Re(101̄0)/ML BiOI junction
functional: ML-r2SCAN+rVV10 with HSE06 band edges
remark: this method failed a lab check
Schottky barrier Φn: -0.52 eV

Ag(111)/ML SnSe₂ junction
functional: ML-r2SCAN+rVV10 with HSE06 band edges
remark: this method failed a lab check
Schottky barrier Φn: 0.00 eV

HfSiS/ML HfSe₂ junction
functional: ML-r2SCAN+rVV10 with HSE06 band edges
remark: this method failed a lab check
Schottky barrier Φn: 0.25 eV

Cu₃Au(111)/ML SnO junction
functional: ML-r2SCAN+rVV10 with HSE06 band edges
remark: this method failed a lab check
Schottky barrier Φn: 1.48 eV

As(011̄2)/ML α-In₂Se₃ (tetrahedral In down) junction
functional: ML-r2SCAN+rVV10 with HSE06 band edges
remark: this method failed a lab check
Schottky barrier Φn: 0.53 eV

monolayer SnS on PtTe2
functional: ML-r2SCAN+rVV10 with HSE06 band edges
remark: this method failed a lab check
Schottky barrier Φn: 1.15 eV

Ti(0001)/ML PtS₂ junction
functional: ML-r2SCAN+rVV10 with HSE06 band edges
remark: this method failed a lab check
Schottky barrier Φn: 1.95 eV

monolayer PtS2 on Ru(0001)
functional: ML-r2SCAN+rVV10 with HSE06 band edges
remark: this method failed a lab check
Schottky barrier Φn: 1.26 eV

monolayer HfSe2 on Zn(10-10)
functional: ML-r2SCAN+rVV10 with HSE06 band edges
remark: this method failed a lab check
Schottky barrier Φn: 0.24 eV

Rh(110)/ML Sb₂Te₃ junction
functional: ML-r2SCAN+rVV10 with HSE06 band edges
remark: this method failed a lab check
Schottky barrier Φn: -0.08 eV

Re(101̄0)/ML GaS junction
functional: ML-r2SCAN+rVV10 with HSE06 band edges
remark: this method failed a lab check
Schottky barrier Φn: 0.89 eV

Cd(101̄0)/ML MoS₂ junction
functional: ML-r2SCAN+rVV10 with HSE06 band edges
remark: this method failed a lab check
Schottky barrier Φn: 0.35 eV

Hf(101̄0)/ML MoSi₂N₄ junction
functional: ML-r2SCAN+rVV10 with HSE06 band edges
remark: this method failed a lab check
Schottky barrier Φn: -0.05 eV

NiTe₂/ML α-In₂Se₃ (octahedral In down) junction
functional: ML-r2SCAN+rVV10 with HSE06 band edges
remark: this method failed a lab check
Schottky barrier Φn: -0.33 eV

monolayer PdS2 on Sn(101)
functional: ML-r2SCAN+rVV10 with HSE06 band edges
remark: this method failed a lab check
Schottky barrier Φn: 0.49 eV

monolayer SnO on HfTe2
functional: ML-r2SCAN+rVV10 with HSE06 band edges
remark: this method failed a lab check
Schottky barrier Φn: 2.63 eV

Ru(0001)/ML PtTe₂ junction
functional: ML-r2SCAN+rVV10 with HSE06 band edges
remark: this method failed a lab check
Schottky barrier Φn: 1.03 eV

monolayer InSe on Cu(100)
functional: ML-r2SCAN+rVV10 with HSE06 band edges
remark: this method failed a lab check
Schottky barrier Φn: 0.23 eV

In(101)/ML GeS junction
functional: ML-r2SCAN+rVV10 with HSE06 band edges
remark: this method failed a lab check
Schottky barrier Φn: 0.81 eV

Ti₃C₂Cl₂/ML BiOCl junction
functional: ML-r2SCAN+rVV10 with HSE06 band edges
remark: this method failed a lab check
Schottky barrier Φn: -0.02 eV

TaS₂/ML BiOCl junction
functional: ML-r2SCAN+rVV10 with HSE06 band edges
remark: this method failed a lab check
Schottky barrier Φn: 1.42 eV

In(001)/ML PdSe₂ junction
functional: ML-r2SCAN+rVV10 with HSE06 band edges
remark: this method failed a lab check
Schottky barrier Φn: 0.65 eV

TaC(100)/ML WSe₂ junction
functional: ML-r2SCAN+rVV10 with HSE06 band edges
remark: this method failed a lab check
Schottky barrier Φn: 0.33 eV

Tl(0001)/ML Bi₂Se₃ junction
functional: ML-r2SCAN+rVV10 with HSE06 band edges
remark: this method failed a lab check
Schottky barrier Φn: -0.89 eV

Mg(0001)/ML PdS₂ junction
functional: ML-r2SCAN+rVV10 with HSE06 band edges
remark: this method failed a lab check
Schottky barrier Φn: 0.75 eV

Ni(111)/ML MoSSe (Se side down) junction
functional: ML-r2SCAN+rVV10 with HSE06 band edges
remark: this method failed a lab check
Schottky barrier Φn: 0.92 eV

monolayer HfSe2 on Nb(100)
functional: ML-r2SCAN+rVV10 with HSE06 band edges
remark: this method failed a lab check
Schottky barrier Φn: 0.33 eV

monolayer BiOI on Tl(0001)
functional: ML-r2SCAN+rVV10 with HSE06 band edges
remark: this method failed a lab check
Schottky barrier Φn: -0.57 eV

monolayer PtS2 on NbS2
functional: ML-r2SCAN+rVV10 with HSE06 band edges
remark: this method failed a lab check
Schottky barrier Φn: 1.78 eV

monolayer InSe on Sb(0001)
functional: ML-r2SCAN+rVV10 with HSE06 band edges
remark: this method failed a lab check
Schottky barrier Φn: 0.39 eV

Rh(100)/ML phosphorene junction
functional: ML-r2SCAN+rVV10 with HSE06 band edges
remark: this method failed a lab check
Schottky barrier Φn: 0.38 eV

monolayer α-In2Se3 (tetrahedral In down) on Ti(10-11)
functional: ML-r2SCAN+rVV10 with HSE06 band edges
remark: this method failed a lab check
Schottky barrier Φn: 0.44 eV